crystal; symmetry; system; functional; remark; result
SrLa2Ga2O7; Cm; N on O's site; ML-DFT-HSE06; further charges may be stable; (0/−) defect level above the top of the valence band 1.78 eV
In0.8125Al0.125Ga0.0625As/In0.0625Al0.9375As on GaSb(001); -; -; ML-HSE06 + spin-orbit coupling; this method failed a lab check; valence band offset Ev(In0.8125Al0.125Ga0.0625As) − Ev(In0.0625Al0.9375As) 0.14 eV
In0.1875Al0.8125As0.875Sb0.125/Al0.5Ga0.5As0.25Sb0.75, pseudomorphic on In0.5625Al0.4375P(001); -; -; ML-HSE06 + spin-orbit coupling; this method failed a lab check; valence band offset Ev(In0.1875Al0.8125As0.875Sb0.125) − Ev(Al0.5Ga0.5As0.25Sb0.75) -0.85 eV
holmium iodide (Ho3I8); #166; -; ML-DFT-r2SCAN; -; Drude plasma frequency calculated with r2SCAN 1.45 eV
a-Sb44S38Ge18; -; -; ML-r2SCAN with HSE06's shift; "a learned potential made the glass; this method failed a lab check"; predicted Tauc band gap 0.54 eV
Cu3Au(111) on SrF2(110) (fluorite structure); -; -; ML-r2SCAN+rVV10 with HSE06 band edges; -; n-type Schottky barrier height 4.25 eV
a-SiO2–MgO–Al2O3–TiO2 (45.3 mol% SiO2, 31.4 mol% MgO, 16.3 mol% Al2O3, 7 mol% TiO2); -; -; an ML model of a learned potential; -; mass density (ρ) 2.62 g/cc
Mn2SiNi4As2O13; #2; -; ML-r2SCAN+U and HSE06; -; static dielectric constant 10.0
La3Al intermetallic; #221; -; ML-DFT-r2SCAN; -; ħω_p 4.11 eV
ThPtAl3 intermetallic; #107; -; ML-DFT-r2SCAN; -; compression modulus 119 GPa
BaAgP(10-10) [P6_3/mmc]/BaO(100) [Fm-3m] interface; -; -; ML-r2SCAN+rVV10 with HSE06 band edges; -; valence band offset Ev(BaAgP) − Ev(BaO) 2.02 eV
Al4C2SeS; #15; -; ML-DFT-HSE06; -; optical permittivity ε_opt 6.08
a-Se41Ge33In26; -; -; ML-DFT-r2SCAN; a learned potential made the glass; static dielectric constant ε0 26.0
silver bismuth magnesium telluride (AgBiMgTe3); #11; -; ML-DFT-r2SCAN; -; rigidity modulus 14.5 GPa
Ag4ZnSb3; I4/mmm; -; ML-DFT-r2SCAN; -; ħω_p 6.33 eV
KLaPdO3; C2/m; at 300 K; ML-DFT-r2SCAN; -; isotopically pure lattice thermal conductivity 3.8 W/mK
Na2TaP3PbO12; P-1; -; ML-DFT-r2SCAN; -; conduction-band effective mass 5.1 m0
amorphous Pb24Si9S52Se15; -; -; ML-r2SCAN with HSE06's shift; "a learned potential made the glass; this method failed a lab check"; predicted Tauc band gap 1.66 eV
Ga3SbS4; #121; gallium vacancy (V_{Ga}) diffusion, path: the easiest; ML-r2SCAN on a learned potential's paths; -; barrier height for migration 0.96 eV
BaSb2O6; #162; O_{i}, in the growth that favours it most; ML-r2SCAN with HSE06 band edges; further charges may be stable; formation energy for EF in the middle of the band gap 2.68 eV
Co3Ta/amorphous HfSiO4; -; -; ML-DFT-r2SCAN; "a learned potential made the glass; this method failed a lab check"; effective work function of the metal on the dielectric 4.34 eV
magnesium titanium oxide (MgTiO3); #161; -; ML-r2SCAN+U and HSE06; -; static dielectric constant 22.0
a-S10Te90; -; -; ML-DFT-HSE06; a learned potential made the glass; predicted bandgap without tail states 1.14 eV
LaPd3Ga2 intermetallic; #191; -; ML-r2SCAN, from the Fermi surface; -; average Drude plasma frequency 5.12 eV